Estimates for ideal, clean interfaces

| compound | functional | remark | result |
|---|---|---|---|
| rhombohedral Sb (0001) covered by cubic TbHg (110) | ML-r2SCAN+rVV10 | - | separation work 1.4 J m⁻² |
| hexagonal Cr2AlC (0001) covered by B2 NdZn (110) | ML-r2SCAN+rVV10 | - | separation work 3.4 J m⁻² |
| zircon-type TaBO4 (110) covered by tetragonal TiAl3 (001) | ML-r2SCAN+rVV10 | this method failed a lab check: work of separation | separation work 2 J m⁻² |
| monoclinic In2Ge2O7 (010) covered by γ-Ni (100) | ML-r2SCAN+rVV10 | this method failed a lab check: work of separation | separation work 1.7 J m⁻² |
| monoclinic TaTe2 (20-1) covered by tetragonal ZrS (001) | ML-r2SCAN+rVV10 | - | separation work 0.5 J m⁻² |
| tetragonal Pt2Si (101) covered by hexagonal NbB2 (0001) | ML-r2SCAN+rVV10 | - | separation work 4.3 J m⁻² |
| hexagonal Zr (0001) covered by tetragonal Sr2Nb5O9 (001) | ML-r2SCAN+rVV10 | - | separation work 2.5 J m⁻² |
| cubic Mg2Ge (110) covered by tetragonal HgCdTe2 (100) [zincblende (110)] | ML-r2SCAN+rVV10 | - | separation work 1.3 J m⁻² |
| cubic ZnGa2O4 (100) covered by rock-salt NiO (100) | ML-r2SCAN+rVV10 | - | separation work 1.3 J m⁻² |
| orthorhombic Au2O3 (110) covered by rhombohedral RbLaS2 (0001) | ML-r2SCAN+rVV10 | - | separation work 1.3 J m⁻² |
| B2 PrHg (110) covered by trigonal Ti2O (0001) | ML-r2SCAN+rVV10 | - | separation work 2.7 J m⁻² |
| hexagonal MoTe2 (0001) covered by face-centered cubic Al (110) | ML-r2SCAN+rVV10 | this method failed a lab check: work of separation | separation work 0.5 J m⁻² |
| R-3m RbDyO2(0001) on P42/mnm TiO2(100) | ML-r2SCAN+rVV10 | - | separation work 0.4 J m⁻² |
| orthorhombic Y3TaO7 (010) covered by cubic YB12 (100) | ML-r2SCAN+rVV10 | this method failed a lab check: work of separation | separation work 1.5 J m⁻² |
| AgMg (110) on a BaF2 (110) (fluorite type) substrate | ML-r2SCAN+rVV10 | this method failed a lab check: a work of adhesion's change between two substrates | ideal work of separation (W_sep) 0.7 J m⁻² |
| orthorhombic In4Te3 (010) covered by hexagonal Mo2GaC (0001) | ML-r2SCAN+rVV10 | this method failed a lab check: work of separation | separation work 1.8 J m⁻² |